ML estimates.

[ML-DFT-HSE06] BaMgBiF in P4/nmm, tetragonal, Bi-on-F antisite defect (remark: further charges may be stable): (−/0) acceptor level above the valence band = 1.3 eV
[ML-r2SCAN with HSE06 band edges] KVGeS4 in P2_1/c, monoclinic, Se at the S position, at the chemical potential limit most favorable to the defect (remark: further charges may be stable): formation energy with the Fermi level at midgap = 0.1 eV
[ML-r2SCAN+rVV10 with HSE06 band edges] Cu2O(110) [Pn-3m] with a RbYS2(0001) [R-3m] overlayer: valence band step from Cu2O to RbYS2 = 0.0 eV
[ML-r2SCAN+rVV10] amorphous 55.2SiO2·29.9ZrO2·14.9B2O3 (remark: a learned potential made the glass): volumetric mass density = 2.9 g/cm^3
[ML-DFT-HSE06] CaGe2O5 in P-4m2: electronic dielectric constant = 3.3
[ML-r2SCAN+rVV10] amorphous 82.4HfO2·9.9La2O3·7.7TiO2 (remark: a learned potential made the glass): Young's modulus (Y) = 129 GPa
[ML-r2SCAN+rVV10 with HSE06 band edges] Cu2CdSiTe4(001) [I-42m] covered by In(101) [I4/mmm] (remark: this method failed a lab check): Schottky barrier to the conduction band = 0.4 eV
[ML-HSE06 + SOC] GaAs/In0.4375Al0.1875Ga0.375As0.375P0.625 heterojunction, pseudomorphic on InP(001) (remark: this method failed a lab check): conduction band step from GaAs to In0.4375Al0.1875Ga0.375As0.375P0.625 = 0.3 eV
[ML-DFT-PBEsol] LaZrTaHgP2 in P-1: K0 = 112 GPa
[ML-r2SCAN+U] MnGeTeO6 in P2_1, monoclinic: shear elastic modulus = 79 GPa
[ML-DFT-HSE06] CaVO3F in Cm, monoclinic, (001) face, from the bulk band edges: ionization energy = 8.6 eV
[ML-DFT-HSE06] CaMg2Sb2 in P-3m1, trigonal, (10-12) face, from the bulk band edges: ionization energy = 4.2 eV
[ML-r2SCAN+rVV10] NSeF3 in P1, triclinic, (110) face: surface formation energy = 0.1 J/m²
[ML-DFT-r2SCAN] W2B on BeTe(001): interface energy = 2.3 J/m²
[ML-r2SCAN+rVV10 with HSE06 band edges] CaMg2As2(10-11) [P-3m1] with an Y2MoO6(110) [C2/c] overlayer: valence band step from CaMg2As2 to Y2MoO6 = -3.1 eV
[ML-DFT-r2SCAN] MgHfCoRh in P4mm, (110) surface: electron work function = 4.3 eV
[ML-DFT-r2SCAN] amorphous 88HfO2·12PbO (remark: a learned potential made the glass): zero-frequency dielectric constant = 20
[ML-DFT-HSE06] Rb9TiCu9Sn7Pt in Pm, monoclinic, (001) face, from the bulk band edges: ionization energy = 2.2 eV
[ML-DFT-r2SCAN] CaYPdRh in R3c, rhombohedral: Drude plasma energy ħΩ_p = 3.0 eV
[an ML model of a dielectric-dependent hybrid + SOC] AgSb0.5Nb0.5O3/YInO3 heterojunction, pseudomorphic on KTaO3(001) (remark: this method failed a lab check): conduction band step from AgNb0.5Sb0.5O3 to YInO3 = 1.4 eV
[ML-DFT-r2SCAN] LuIr3Be2 in P6/mmm, hexagonal, (11-22) face: electron work function = 4.5 eV
[ML-DFT-r2SCAN] GaSiO3 in P2_1, monoclinic, (10-1) face: surface formation energy = 0.7 J/m²
[ML-DFT-HSE06] RaMg2O3 in P1, triclinic: electronic dielectric constant = 3.3
[ML-r2SCAN+rVV10] monolayer InSe/Cu(111): work of separation without relaxation = 0.8 J/m²
[ML-BEEF-vdW, on RPBE's structures] Rh2NiAs in P21, (10-1) surface: BEEF-vdW-computed energy of adsorption for CO = -1.9 eV
[ML-DFT-HSE06] Rb6PuO6 in R-3, rhombohedral: estimated band gap Eg = 2.6 eV
[ML-r2SCAN+rVV10] Rb26Co3Te2S14 in R-3m, rhombohedral, (0001) face, from the bulk band edges: ionization energy = 2.1 eV
[ML-r2SCAN+rVV10 with HSE06 band edges] Ca2PI(10-14) [R-3m] covered by Au(110) [Fm-3m] (remark: this method failed a lab check): Schottky barrier to the conduction band = 1.1 eV
[ML-r2SCAN+rVV10] C9H13Cl2Li3O4PtS in P-1: conduction-band effective mass = 5 mₑ
[ML-DFT-r2SCAN] amorphous Ba69Nb22Mg9 (remark: a learned potential made the glass): formation energy = 0.1 eV atom⁻¹
[ML-r2SCAN+rVV10 with HSE06 band edges] CaMoO4(001) [I4_1/a] covered by NdGa2(10-11) [P6/mmm] (remark: this method failed a lab check; 4f levels left out): Schottky barrier to the conduction band = 0.4 eV
[ML-DFT-r2SCAN] Ni3LiSi2 in Pmc2_1, orthorhombic: shear elastic modulus = 63 GPa